# Machine-learning estimates for materials that may not exist

When Nb3Te on β-Ga2O3(100) is calculated with ML-r2SCAN with HSE06 band edges (remark: this method failed a lab check), the Schottky barrier height for electrons is 0.4 eV.
We ran ML-DFT-r2SCAN on CaNi3B2 [P6422] and found that its ω_p is 1.8 eV.
When the (001) surface of La2NiRuO6 [P21/c] (from the bulk band edges) is calculated with ML-r2SCAN+U, the IP is 3.4 eV.
When S22H8F8I4 [P-1] is calculated with ML-r2SCAN+rVV10, the electron effective mass is 2.5 m0.